Cu5S3 (R-3m), (0001) surface plane by an ML model of the study of adsorption in HSE06+D4 (starting from r2SCAN's structures) -> adsorption energy ΔE_H calculated with HSE06+D4 0.13 eV
Bi2OS2(001) on top of ZnCO3(10-14) by ML-r2SCAN+rVV10 with HSE06 band edges -> VBO (Bi2OS2 relative to ZnCO3) 2.27 eV
TlGeAsO6 (P2/m), (20-1) surface plane, from the bulk band edges by ML-DFT (r2SCAN) -> IP 8.21 eV
NaZrAgP2O8 (P-3) by ML-DFT (r2SCAN) -> G-modulus 23.1 GPa
Al2O3 covered by Ag3Y, with 7 O/nm² at the interface by ML-DFT (r2SCAN) (remark: a learned potential made the glass) -> ideal work of separation with unrelaxed surfaces 3.51 J m-2
CaGdH16C7O15 (P1) by ML-r2SCAN+rVV10 -> bulk modulus B 32.8 GPa
Li4YMgP3 (R3m) by ML-r2SCAN+rVV10 -> G-modulus 52 GPa
Zr3GeO8 (P-1), (001) surface by ML-DFT (r2SCAN) -> surface formation energy 1.18 J m-2